formula  space group  functional  luminous transmittance of a 10 nm thick film [%]
Mg6AlNi  Amm2  ML-r²SCAN  17.3
Sc2NbGe2  P4/mbm  ML-r²SCAN  26.6
Ca₃NbO₆  P2₁/c  ML-r²SCAN  93
Cu₅InSb  P4/mmm  ML-r²SCAN  34.5
SrY₂B₃Pd₄O₈  P6/mmm  ML-r²SCAN  70.5
Pt₃Bi₂Sb₂  P2₁/c  ML-r²SCAN  20.5
BaCu₂Al₂  P4/nmm  ML-r2SCAN+rVV10  32.5
Re3TcC2  Pmn21  ML-r²SCAN  19.3
Mg4Cu2Sn2Pd3Rh4  I-4m2  ML-r²SCAN  30.3
LaYTi₄Al₂  P-6m2  ML-r²SCAN  21.1
V3BTi  C2/m  ML-r²SCAN  18.0
Co₆Ge  R-3m  ML-r²SCAN  24.3
SrZn₉In₂  R-3m  ML-r²SCAN  11.7
Au₅GaSn₄  P3m1  ML-r²SCAN  16.5
Ba₂Ga₃Ti₆  P-62m  ML-r²SCAN  24.6
Zr₄AsSe₂N  P2/m  ML-r²SCAN  30.4
Sr₂GaN  Pnma  ML-r²SCAN  62.3
Mg₃Bi₂AgGa₃  P-62m  ML-r²SCAN  13.5
CaAuMg  P-6m2  ML-r²SCAN  39.7
Zr₅Te₆  P-3m1  ML-r2SCAN+rVV10  40.4
Nb₁₃Au₃  Amm2  ML-r²SCAN  17.1
Ti₄MgRh₃  P4/mmm  ML-r²SCAN  27.6
Y5Co8AgIrPt5  P-3m1  ML-r²SCAN  22.1
Bi2O2(BO3)  Cmc21  ML-r²SCAN  86.3
Ba₄Si₂₂Ag₃Ru₆  I-42m  ML-r²SCAN  23.2
Nb₆MnP₂  P-62m  ML-r²SCAN  16.6
Mg₈Al₂Np  Immm  ML-r²SCAN  15.3
Ba₃Ag₄Zn₄  I-43m  ML-r²SCAN  38.3
TiNiMoZn  F-43m  ML-r²SCAN  16.9
Sr₂AgAl₄Ge₃  Cmmm  ML-r²SCAN  22.6
HfPS  Pmn2₁  ML-r²SCAN  41.5
Sc6RhSn  Pm-3  ML-r²SCAN  30.6